Estimates for ideal, clean interfaces

| Formula | Method | Remark | Work of separation [J/m^2] |
|---|---|---|---|
| hexagonal YCu5 (0001) on an orthorhombic CaTi2O4 (001) substrate | ML-predicted r²SCAN+rVV10 | - | 2.04 |
| CsCl-type NdCd (110) on a rhombohedral BiFeO3 (11-20) substrate | ML-predicted r²SCAN+rVV10 | this method failed a lab check: work of separation | 3.51 |
| Zn(0001) on Bi2O3(010) (bismite structure) | ML-predicted r²SCAN+rVV10 | this method failed a lab check: a work of adhesion's change between two substrates | 0.53 |
| hexagonal Ti2InN (0001) on a monoclinic NbTe2 (10-1) substrate | ML-predicted r²SCAN+rVV10 | - | 2.2 |
| cubic TiC (100) on a hexagonal AlN (10-10) substrate | ML-predicted r²SCAN+rVV10 | this method failed a lab check: work of separation | 1.55 |
| P21/m TaSe3(10-2) on I41md TaAs(001) | ML-predicted r²SCAN+rVV10 | - | 2.44 |
| cubic LaMg (100) on a cubic Mo3Si (100) substrate | ML-predicted r²SCAN+rVV10 | - | 2.85 |
| Fm-3m Cu(111) on Pnna BiTaO4(110) | ML-predicted r²SCAN+rVV10 | this method failed a lab check: work of separation | 1.21 |
| pyrochlore Gd2Ti2O7 (100) on a cubic Cs2PbCl6 (100) substrate | ML-predicted r²SCAN+rVV10 | - | 0.75 |
| hexagonal Tm (10-11) on a trigonal CaZn2As2 (0001) substrate | ML-predicted r²SCAN+rVV10 | this method failed a lab check: work of separation | 2.24 |
| Cmcm YGe(111) on Pnma Ni2Si(100) | ML-predicted r²SCAN+rVV10 | - | 2.92 |
| cubic CdSe (100) on a cubic LuNiSb (100) substrate | ML-predicted r²SCAN+rVV10 | - | 1.82 |